Mg2Rh3Ge in No. 65 by ML-r²SCAN -> compression modulus 159 GPa
LaCrTaO6 in No. 194 by ML-r²SCAN -> compression modulus 153 GPa
largely disordered Hf3W on amorphous Al2O3 with 4.5 O/nm² between them by ML-r²SCAN (remark: a learned potential made the glass) -> work per unit area to separate the interface without relaxation 3.15 J m-2
TaIrAl2 in P4/mmm by ML-r²SCAN -> formation energy per atom -0.69 eV atom⁻¹
Os(0001) in contact with X1 oxyorthosilicate-type La2SiO5(−101) by ML-r2SCAN+rVV10 with HSE06 band edges -> Schottky barrier height for electrons 3.10 eV
amorphous B55H33P12 oxide by ML-r²SCAN (remark: a learned potential made the glass) -> static dielectric constant 4.24
Fe4B16S21O7 in No. 166 by ML-r2SCAN+U -> estimated band gap E_g 1.56 eV
LaScO3/PbSnO3 heterojunction (substrate: BaHf0.25Sn0.75O3(001)) by an ML model of a dielectric-dependent hybrid + spin-orbit coupling (remark: this method failed a lab check) -> hole barrier from LaScO3 into PbSnO3 -0.50 eV